Surrogate-model predictions

P42/mnm Ti2N(110) on P4/mmm PdHg(101) by ML-estimated r2SCAN+rVV10 → work of separation W_sep 3.26 J/m^2